{"compound": "monoclinic PtSn6Co12Al6", "space_group": "Pc, No. 7", "method": "ML-DFT (r2SCAN)", "imaginary dielectric function ε_2 (interband only) at 0.5 eV": 37.8}